# Neural-network predictions for materials that may not exist (not simulated directly)

compound & space group & system & method & remark & result \\
\hline
Cs2TeI6 & P21/c & I vacancy & ML-r2SCAN+rVV10 with HSE06 band edges & further charges may be stable & E(0/+) - E$_{VBM}$ 1.0 eV \\
KTe·2H2O & Pmc21 & (110) surface, from the bulk band edges & ML-r2SCAN+rVV10 & - & E$_{vac}$ − E$_{VBM}$ 4.7 eV \\
Y2GeTe4As6Se9 & R-3m & - & ML-r2SCAN+rVV10 & - & incompressibility 38 GPa \\
ThCsS$_2$Cl & P2$_1$/m & interstitial Cs (Cs$_{i}$) diffusion, ion charge: 1, path: the easiest & ML-r2SCAN+rVV10 on a learned potential's paths & - & barrier height for migration 0.3 eV \\
BeZnSi$_2$N$_4$ & I$\bar{4}$ & - & ML-hybrid DFT (HSE06) & - & enthalpy of formation -1.0 eV per atom \\
(0001) Sc$_3$SbO$_6$ surface & R$\bar{3}$ & - & ML-DFT (r2SCAN) & - & surface energy 0.4 J/m² \\
CdGeP2 & I-42d & (001) surface, from the bulk band edges & ML-DFT (r2SCAN) & - & E$_{vac}$ − E$_{VBM}$ 5.5 eV \\
Co-Ni-Ir compound Co$_4$NiIr$_5$ & P2/c & - & ML-DFT (r2SCAN) & - & mean linear CTE at room temperature 9 ppm/°C \\
platinum magnesium gallium arsenide Pt$_2$Mg$_4$GaAs & R$\bar{3}$m & - & ML-DFT (r2SCAN) & - & unscreened plasma frequency 5.5 eV \\
β-Al$_{1.5}$In$_{0.5}$O$_3$/β-Al$_{0.75}$In$_{0.25}$GaO$_3$ heterojunction (substrate: β-AlGaO$_3$(001)) & - & - & an ML model of a dielectric-dependent hybrid + spin-orbit coupling & this method failed a lab check & band offset CBM(β-Al$_{0.75}$In$_{0.25}$GaO$_3$) − CBM(β-Al$_{1.5}$In$_{0.5}$O$_3$) -0.3 eV \\
sodium copper titanium selenide NaCuTiSe$_3$ & P2$_1$/m & (20$\bar{3}$) slab & ML-r2SCAN+D4 & - & E$_{vac}$ − E$_{VBM}$ 4.2 eV \\
barium calcium silver arsenide BaCa$_2$Ag$_{12}$As$_9$ & C2/m & As/Ba site exchange, charge: 0 & ML-DFT (r2SCAN) & - & E$_f$ (close antisite pair) 2.2 eV \\
sulfuryl chloride & Pmc2$_1$ & - & ML-r2SCAN+rVV10 & without LO-TO splitting & top zone-centre optical mode 1246 cm-1 \\
single-layer GeSe on a Nb(110) electrode & - & - & ML-r2SCAN+rVV10 & - & work per unit area to rigidly separate the interface 4.5 J/m² \\
Ti-Mn-Al compound Ti$_5$Mn$_4$Al & P4/mmm & (001) slab & ML-DFT (r2SCAN) & - & surface energy 1.7 J/m² \\
silver cesium hafnium selenide Ag$_2$Cs$_2$HfSe$_4$ & C2/m & - & ML-DFT (r2SCAN) & - & average electron effective mass 0.5 m₀ \\